Learned estimates of DFT results (not calculations).

Task: estimate the ML-HSEsol result for Ga5Al3As8 in P-4.
Answer: static dielectric constant 11.5

Q: What does ML-r²SCAN+rVV10 give for bilayer RhSeBr (remark: this method failed a lab check)?
A: The work of separation is 0.278 J/m².

Task: estimate the ML-r²SCAN+D4 result for PoO(SeO3) in Cmme.
Answer: formation energy -0.89 eV per atom

Q: What does ML-RPBE give for a (001)-oriented surface of TaPd5S2 in I4/mmm?
A: The adsorption energy of H by RPBE is 0.27 eV.

Q: What does ML-r²SCAN+rVV10 give for ZnSnP14 in C2 (at 300 K)?
A: The isotopically pure lattice thermal conductivity is 3.5 W/(m K).

Task: estimate the ML-r2SCAN result for K3SnO3(NH2) in P-1 (at 300 K).
Answer: isotopically pure lattice thermal conductivity 1.35 W/(m K)

Q: What does ML-r²SCAN+U and HSE06 give for Ra3FeInO6 in Pmm2?
A: The static dielectric constant is 17.5.

Q: What does ML-HSE06 give for SrGeN2 in I-42d?
A: The predicted band gap is 3.89 eV.

Q: What does ML-r2SCAN give for Mg3Fe2CoPd3 in Cmmm?
A: The formation energy is -0.28 eV per atom.

Task: estimate the ML-r2SCAN result for crystalline Ir3Au on amorphous SiO2 (remark: a learned potential made the glass).
Answer: unrelaxed work of separation 0.39 J/m²

Q: What does ML-r2SCAN give for Li2Mn2Cu2BTe8 in P1?
A: The shear modulus is 10.5 GPa.

Task: estimate the ML-r²SCAN+rVV10 result for a C2/c Nb2O5(100)/I4/mmm CaO2(001) stack (remark: this method failed a lab check).
Answer: work of separation 0.63 J/m²